Estimates for ideal, clean interfaces

When Im-3m Nb(100) on I4/mmm Gd2BiO2(103) is calculated with surrogate r2SCAN+rVV10, the work of separation W$_{sep}$ is 2.73 J/m².
When La(001) on ZnAl2O4(001) (spinel structure) is calculated with surrogate r2SCAN+rVV10 (remark: this method failed a lab check: a work of adhesion's change between two substrates), the work of separation W$_{sep}$ is 1.68 J/m².
We ran surrogate r2SCAN+rVV10 on tetragonal TlInTe$_{2}$(110) with a cubic C(100) overlayer and found that its work of separation W$_{sep}$ is 1.71 J/m².
We ran surrogate r2SCAN+rVV10 on Pbca ZnSb(001) on Pmc21 AlGaN2(010) [wurtzite (10-10)] and found that its work of separation W$_{sep}$ is 1.05 J/m².